According to ML-r2SCAN, rhombohedral ZnGaPS [R3m] has a static dielectric constant of 10.1.
According to ML-HSE06, on the structure from r²SCAN+U+rVV10, monoclinic Bi3NiO6 [P21/c] has a high-frequency dielectric constant ε∞ of 7.39.